Properties predicted by machine learning for known or invented materials

C₉H₁₃FN₆O₃ [P1̄, no. 2] | ML-r2SCAN+rVV10 | bulk modulus B 16.5 GPa
Rb6AlCo4RuF15 [R-3m] | ML-hybrid DFT (HSE06) | estimated bandgap 2.93 eV
TeO₂(1 1 0) slab [Ima2, no. 46], from the bulk band edges | ML-DFT (r2SCAN) | ionisation energy 6.34 eV
Ar(100)/ZnSe(100) heterojunction | ML-r2SCAN+rVV10 with HSE06 band edges | VBM of the film relative to the substrate -5.55 eV